Estimates, from a fitted model

For each compound: ML-estimated atomic volume [Å³]; ML-estimated bulk modulus B [GPa]
H6Sn5INO3: 17.5 20
MgP4H2O12: 11.4 49
K5AlZnP2O10: 14.9 50
Li8Na2H6C2O7 (C2): 9.7 28
SmTiIO3: 17.9 67
CoSe2ClO5 (P2_1/c): 15.6 30
Rb6Ag5I11: 40 14
B2Sr2Se5: 25 30
PtTmSi (P21/c): 17.9 150
Ba3Pr(PO4)3: 14.8 79
LaI3O12: 15.6 48
KAlTe2 (C2/c): 34 18
SeF4: 15.7 11
TlCd3Sb2Br3 (Pbcm): 31 25
Mn0.07Ti0.93N: 9.7 290
Ca2IO7V: 14.5 61